Estimated by a model fitted to DFT

formula; space group; case; method; remark; result
c-Si; -; N-Fe pair (N_{Si}–Feᵢ); ML-estimated HSE06; -; binding energy Eb (energy released on pairing) for N_{Si}[-] + Feᵢ[0] → (N_{Si}–Feᵢ)[-] 1.14 eV
2H-WSe₂; P6₃/mmc; Na-O pair (Naᵢ–Oᵢ); estimated HSE06; shallow levels aren't counted; (+/-) thermodynamic transition level above the valence band edge 0.87 eV
wurtzite AlN; P63mc; As on N's site next to B on Al's site; surrogate HSE06; shallow levels aren't counted; (+/0) thermodynamic transition level above the valence band edge 1.46 eV
monoclinic ZrO₂; -; Cr-Mn pair (Crᵢ–Mnᵢ); ML-predicted HSE06; shallow levels aren't counted; (-/2-) thermodynamic transition level below the conduction band edge 0.11 eV
zinc-blende ZnS; -; Mg-Be pair (Mg_{Zn}–Beᵢ); ML-estimated HSE06; -; binding energy Eb (energy released on pairing) for Mg_{Zn}[0] + Beᵢ[0] → (Mg_{Zn}–Beᵢ)[0] 0.17 eV
hexagonal La2O3; P-3m1; P on O's site next to Y on La's site; surrogate HSE06; shallow levels aren't counted; (3+/+) thermodynamic transition level above the valence band edge 2.46 eV
zinc-blende BN; F4̄3m; B-vacancy-assisted migration of B-site Lu, 3- charge state; estimated HSE06; -; migration barrier 3.78 eV
ZnTe; F-43m; S migration by the vacancy mechanism, zinc-blende, on Te's site, paired with a vacancy of Te, charge -2; ML-r²SCAN; -; migration barrier 2.21 eV
rhombohedral LiTaO₃; R3c; diffusion of interstitial Pt, 4+ charge state; estimated r²SCAN; -; migration barrier 3.13 eV
monoclinic HfO₂; -; F-Se pair (F_{O}–Se_{O}); ML-HSE06; -; binding energy Eb (energy released on pairing) for F_{O}[+] + Se_{O}[6+] → (F_{O}–Se_{O})[7+] -1.07 eV
4H-SiC; -; F-C pair (F_{Si}–Cᵢ); estimated HSE06; shallow levels aren't counted; (0/-) thermodynamic transition level below the conduction band edge 1.26 eV
rhombohedral perovskite LaAlO₃; -; Ba-N pair (Ba_{Al}–N_{O}); ML-HSE06; -; binding energy Eb (energy released on pairing) for Ba_{Al}[+] + N_{O}[3+] → (Ba_{Al}–N_{O})[4+] 1.57 eV